Estimates for ideal, clean interfaces

Compound	Functional	Remark	Work of separation [J/m²]
Cmcm KCuO2(010) on Pbca HfO2(010)	surrogate r²SCAN+rVV10	-	0.32
Pm$\bar{3}$m ScAl$_3$(110)/Im$\bar{3}$m Na(110) interface	surrogate r²SCAN+rVV10	-	0.98
Fm$\bar{3}$m RbF(100)/P2$_1$/c La$_2$Si$_2$O$_7$(001) interface	surrogate r²SCAN+rVV10	-	0.71
Fm$\bar{3}$m Fe$_3$Al(100)/Pnma Sb$_2$S$_3$(100) interface	surrogate r²SCAN+rVV10	this method failed a lab check: work of separation	2.31